Properties predicted by machine learning for known or invented materials (not simulated directly).

LaAuZn2Ga (Imm2) was studied in ML-r²SCAN, where its interband ε2 (0.5 eV) equals 67. La2AuB2 (P4/mbm) was studied in ML-r²SCAN, where its interband ε2 (0.5 eV) equals 58. Within ML-r²SCAN, Co₂Pt₆O (Fm-3m) is found to have an interband ε2 (0.5 eV) of 102. Within ML-r²SCAN, La₇Rh₂S₂ (Imm2) is found to have an interband ε2 (0.5 eV) of 77. YAu₂Ge₂ (I4/mmm) was studied in ML-r²SCAN, where its interband ε2 (0.5 eV) equals 24.1. La₆ZnRuSn₂ (Fm-3m) was studied in ML-r²SCAN, where its interband ε2 (0.5 eV) equals 52. Sc₆CrSb₂ (P-62m) was studied in ML-r²SCAN, where its interband ε2 (0.5 eV) equals 29.3. TiMg2Sn2 (Cmcm) was studied in ML-r²SCAN, where its interband ε2 (0.5 eV) equals 49. SrPt₃Sb₃ (P6₃/m) was studied in ML-r2SCAN+rVV10, where its interband ε2 (0.5 eV) equals 61. Within ML-r²SCAN, Ca₂Pd₄ZnSn₃ (P-4m2) is found to have an interband ε2 (0.5 eV) of 87. Within ML-r²SCAN, Ca5GeAg4 (P4/mmm) is found to have an interband ε2 (0.5 eV) of 55. MgIr₄Ag₃ (R-3m) was studied in ML-r²SCAN, where its interband ε2 (0.5 eV) equals 77. Within ML-r²SCAN, Ni₄IrZn₃ (R-3m) is found to have an interband ε2 (0.5 eV) of 89. Within ML-r²SCAN, TiZrCo2 (P4/mmm) is found to have an interband ε2 (0.5 eV) of 29.5. Ce₂Pd₃Zn₄In (P-4m2) was studied in ML-r²SCAN, where its interband ε2 (0.5 eV) equals 100. HfCr₂Ca₅ (Pnnm) was studied in ML-r²SCAN, where its interband ε2 (0.5 eV) equals 54.